These calculated values have been blurred a little, so none is exact.

The table lists the approximate PBE0 binding energy Eb (Zr(Hf)× + Li(i)• -> (Zr(Hf)-Li(i))•, positive means attraction) for Zr on Hf's site next to interstitial Li in monoclinic HfO2 (P21/c) as about -0.36 eV.
With exchange and correlation described by approximate r2SCAN, the binding energy Eb (Sn(Ga)• + W(In)•• -> (Sn(Ga)-W(In))•••, positive means attraction) for a Sn(Ga)-W(In) pair in monoclinic InGaZnO4 (P2/m, ordered alloy) (remark: Sn_Ga–W_In(+3) can rearrange into a lower defect) is -0.62 eV.
In the approximate HSE06 description of Sn on In's site next to Zr on In's site in bixbyite In2O3 (Ia-3), the binding energy Eb (EF at the CBM, positive means attraction) is about 0.03 eV.
For Pt on Si's site next to Sn on Si's site in diamond cubic Si (Fd-3m), approximate r2SCAN gives the binding energy Eb (Pt(Si)× + Sn(Si)× -> (Pt(Si)-Sn(Si))×, positive means attraction) as about 0.04 eV.
If approximate HSE06 is used for an As(C)-P(C) pair in cubic diamond (C), the resulting binding energy Eb (As(C)• + P(C)• -> (As(C)-P(C))••, positive means attraction) is about -3.0 eV.
Checked the approximate HSE06 binding energy Eb (EF at the VBM, positive means attraction) for a Ga(Ge)-Va(O) pair in rutile GeO2 and got about 1.09 eV.
In the case of an Al(Si)-Li(i) pair in diamond cubic Si (Fd-3m), the binding energy Eb (Al(Si)′ + Li(i)• -> (Al(Si)-Li(i))×, positive means attraction) from approximate r2SCAN is 0.2 eV.
The predicted binding energy Eb (Al(Y)• + Ca(Y)′ -> (Al(Y)-Ca(Y))×, positive means attraction) for Al on Y's site next to Ca on Y's site in cubic Y2O3 (Ia-3), using approximate HSE06, is 0.64 eV.
According to approximate HSE06, the binding energy Eb (EF at the CBM, positive means attraction) for Al on Si's site next to interstitial C in diamond cubic Si (Fd-3m) (remark: Al_Si–C_i can rearrange into a lower defect) equals 0.26 eV.
Density functional theory with approximate HSE06 puts the binding energy Eb (Fe(Ga)′ + Va(N)× -> (Fe(Ga)-Va(N))′, positive means attraction) for a Fe(Ga)-Va(N) pair in wurtzite GaN (P63mc) at about 1.76 eV.
In this work, the binding energy Eb (La(Zr)′ + Y(Zr)′ -> (La(Zr)-Y(Zr))′′, positive means attraction) for a La(Zr)-Y(Zr) pair in monoclinic ordered Hf0.5Zr0.5O2 (Pc, ordered alloy) at the approximate HSE06 level is -0.18 eV.
When a vacancy of Zn next to a vacancy of Zn in ZnTe (F-43m) (remark: v_Zn–v_Zn can rearrange into a lower defect) is treated with approximate r2SCAN, the binding energy Eb (Va(Zn)′ + Va(Zn)′ -> (Va(Zn)-Va(Zn))′′, positive means attraction) is 0.45 eV.
